Surrogate-model predictions

Calculations on interstitial Cr diffusion in monoclinic hafnia (P21/c) (2+ charge state) with ML-HSE06 yield a migration barrier of 2.92 eV.
With estimated r2SCAN, we obtain for vacancy-mediated H diffusion on the Co sublattice in hcp cobalt (P63/mmc) a migration barrier of 0.63 eV.
With surrogate r2SCAN, we obtain for vacancy-mediated Na diffusion on the In sublattice in bixbyite indium(III) oxide (Ia-3) (5- charge state) a migration barrier of 1.93 eV.
With ML-predicted HSE06, we obtain for vacancy-mediated Hf diffusion on the Ga sublattice in zinc-blende gallium phosphide (F-43m) (2- charge state) a migration barrier of 2.16 eV.
Calculations on C migration by the vacancy mechanism in MgO (Fm-3m) (rock-salt, on Mg's site, paired with a vacancy of Mg, charge 0) with ML-r2SCAN yield a migration barrier of 2.81 eV.
Calculations on interstitial H diffusion in rutile titanium dioxide (P42/mnm) (1- charge state) with estimated HSE06 yield a migration barrier of 0.7 eV.
With ML-estimated r2SCAN, we obtain for Ar migration by the interstitial mechanism in ZrO2 (P42/nmc) (tetragonal, charge 0) a migration barrier of 1.28 eV.
With surrogate r2SCAN, we obtain for interstitial P diffusion in zinc-blende ZnTe (F-43m) (1- charge state) a migration barrier of 0.67 eV.
Calculations on C migration by the vacancy mechanism in AlAs (F-43m) (zinc-blende, on As's site, paired with a vacancy of As, charge +2) with surrogate HSE06 yield a migration barrier of 2.69 eV.
Calculations on interstitial B diffusion in bixbyite yttria (Ia-3) (1+ charge state) with ML-predicted r2SCAN yield a migration barrier of 1.5 eV.
Calculations on interstitial S diffusion in θ-aluminum oxide (C2/m) (2+ charge state) with ML-predicted HSE06 yield a migration barrier of 0.8 eV.
With estimated r2SCAN, we obtain for Re migration by the vacancy mechanism in CaF2 (Fm-3m) (fluorite-type, on Ca's site, paired with a vacancy of Ca, charge -2) a migration barrier of 2.62 eV.
With ML-r2SCAN, we obtain for interstitial Br diffusion in diamond-cubic germanium (Fd-3m) (3+ charge state) a migration barrier of 1.66 eV.
Calculations on interstitial N diffusion in α-quartz germania (P3121) (3- charge state) with estimated r2SCAN yield a migration barrier of 1.57 eV.
With estimated r2SCAN, we obtain for Se migration by the vacancy mechanism in TiC (Fm-3m) (rock-salt, on Ti's site, paired with a vacancy of Ti) a migration barrier of 5.45 eV.
With surrogate HSE06, we obtain for interstitial Cr diffusion in garnet YAG (Ia-3d) (3+ charge state) a migration barrier of 1.2 eV.
Calculations on interstitial Al diffusion in cuprite copper(I) oxide (Pn-3m) (3+ charge state) with surrogate r2SCAN yield a migration barrier of 0.76 eV.
With estimated r2SCAN, we obtain for interstitial Pt diffusion in wurtzite zinc oxide (P63mc) (2+ charge state) a migration barrier of 1.35 eV.
Calculations on vacancy-mediated Sb diffusion on the Ta sublattice in WC-type tantalum nitride (P-6m2) with ML-r2SCAN yield a migration barrier of 3.47 eV.
With ML-estimated r2SCAN, we obtain for vacancy-mediated Si diffusion on the C sublattice in diamond-cubic carbon (Fd-3m) (2+ charge state) a migration barrier of 8.46 eV.
Calculations on interstitial Ge diffusion in rutile tin dioxide (P42/mnm) (4+ charge state) with estimated r2SCAN yield a migration barrier of 0.44 eV.
Calculations on Zr migration by the vacancy mechanism in SiC (F-43m) (3C, on C's site, paired with a vacancy of C, charge -2) with ML-estimated r2SCAN yield a migration barrier of 4.81 eV.
Calculations on interstitial Ta diffusion in zinc-blende ZnSe (F-43m) (2+ charge state) with estimated r2SCAN yield a migration barrier of 1.25 eV.
With estimated HSE06, we obtain for interstitial W diffusion in zircon-type hafnium silicate (I41/amd) (neutral charge state) a migration barrier of 1.05 eV.
With estimated r2SCAN, we obtain for vacancy-mediated Br diffusion on the N sublattice in β-silicon nitride (P63/m) (3+ charge state) a migration barrier of 4.88 eV.
Calculations on interstitial Cu diffusion in rhombohedral LAO (R-3c) (neutral charge state) with estimated HSE06 yield a migration barrier of 1.17 eV.
Calculations on vacancy-mediated Sn diffusion on the Si sublattice in diamond-cubic silicon (Fd-3m) (2- charge state) with surrogate r2SCAN yield a migration barrier of 1.53 eV.
With estimated HSE06, we obtain for interstitial S diffusion in bixbyite scandia (Ia-3) (2+ charge state) a migration barrier of 1.67 eV.
Calculations on vacancy-mediated C diffusion on the Te sublattice in zinc-blende cadmium telluride (F-43m) (neutral charge state) with ML-predicted r2SCAN yield a migration barrier of 1.67 eV.
With ML-predicted r2SCAN, we obtain for interstitial W diffusion in bulk 2H-molybdenum disulphide (P63/mmc) (4+ charge state) a migration barrier of 1.56 eV.
With ML-r2SCAN, we obtain for interstitial Sb diffusion in orthorhombic yttrium fluoride (Pnma) (5+ charge state) a migration barrier of 2.37 eV.
With ML-estimated r2SCAN, we obtain for interstitial Ge diffusion in zinc-blende gallium arsenide (F-43m) (4+ charge state) a migration barrier of 1.64 eV.